Learned estimates of DFT results for possibly hypothetical materials.

Co3Pd4Be5 in P4/mmm by ML-r2SCAN → plasma frequency 5.06 eV
La4As2TeSe in P2/m by ML-r2SCAN+rVV10 → formation energy per atom -2.01 eV/atom
(011)-oriented Mg6Ni2Ga surface in Immm, no. 71 by ML-r2SCAN → surface energy per unit area 0.97 J m-2
SrCoP2O7 in P-1, no. 2, at T = 300 K by ML-r2SCAN+U → monoisotopic lattice thermal conductivity 2.09 W m⁻¹ K⁻¹
Ti3Nb4PtO18 in Pa-3, no. 205 by ML-r2SCAN+U → bulk modulus B0 94 GPa
Cu3As7Pd5W in I4/mmm by ML-r2SCAN+rVV10, quasi-harmonic to first order → mean linear thermal expansion coefficient at 300 K from r2SCAN 10.5 ×10⁻⁶ K⁻¹
Ag(001) on BaO(001) (rock salt structure) by ML-r2SCAN+rVV10 (remark: this method failed a lab check) → reversible work per unit area to separate the interface into two free surfaces 0.67 J m-2
monolayer WSSe (S side down) on Ru(10-11) by ML-r2SCAN+rVV10 → Wad (unrelaxed) 1.58 J m-2
LiNi2Ge in Fm-3m, no. 225 by ML-r2SCAN → intrinsic resistivity at 300 K 9.2 μΩ cm
Eu3Sn5 in Cmcm, no. 63 by ML-r2SCAN → modulus of rigidity 24.8 GPa
junction between In0.1875Ga0.8125As and Al0.6875Ga0.3125As on GaAs(001) by ML-HSE06 with spin–orbit coupling (remark: this method failed a lab check) → VBO (In0.1875Ga0.8125As − Al0.6875Ga0.3125As) 0.47 eV
Ba2Cu2S3 in C2/m, interstitial H by an ML model of the study of a defect (r2SCAN+rVV10, against HSE06's band edges) (remark: further charges may be stable) → E_form (mid-gap Fermi level, growth conditions favoring the defect) 1.25 eV